NaTiSiBi3O9 (Pnma) by ML-DFT-r2SCAN => electronic permittivity 4.66
Ca₄Y₄Mg₄Ta₃NbO₂₄ (P2₁) by ML-DFT-r2SCAN => electronic permittivity by r2SCAN 4.06